Estimated by a model fitted to DFT

Calculations on a Mn atom at an interstitial site beside substitutional W on the Hf sublattice in HfZrO4 (Pc) (an ordered alloy) with estimated HSE06 (remark: shallow levels aren't counted) yield a transition level above valence band (+7/+6) of 0.68 eV.
With ML-HSE06, we obtain for the O vacancy and a single Ni interstitial side by side in rhombohedral perovskite LaAlO3 a binding energy for v_O(+1) + Ni_i(+1) → v_O–Ni_i(+2) of 0.93 eV.
Calculations on the Cr-on-C substitution with an interstitial N atom as its nearest neighbour in 4H-SiC (P63mc) with surrogate HSE06 (remark: shallow levels aren't counted) yield a position of the +1/0 level above the VBM of 1.85 eV.
Calculations on substitutional Sb on the Mo site with As at a site normally held by S as its nearest neighbour in molybdenite (MoS2) (P63/mmc) with estimated HSE06 yield a pair binding energy (As_S(-1) + Sb_Mo(-1) → As_S–Sb_Mo(-2)) of -0.53 eV.
With ML-HSE06, we obtain for the As_N-K_B pair in h-BN (P63/mmc) (remark: shallow levels aren't counted) a transition level above valence band (+2/+1) of 0.57 eV.
With surrogate HSE06, we obtain for the first-neighbour pair formed by a single Ta atom replacing Ge and interstitial O in zinc-blende SiGe (F-43m) (an ordered alloy) a binding energy (positive if they attract) (between neutral defects) of 0.48 eV.
With estimated HSE06, we obtain for a vacancy of O next to interstitial Si in α-quartz SiO2 a E_B (neutral) of 1.89 eV.
With ML-estimated HSE06, we obtain for B occupying one Ga site with an extra Cr atom between lattice sites as its nearest neighbour in zinc-blende GaAs (F-43m) a binding energy (Fermi level at the conduction band's bottom) of 0.22 eV.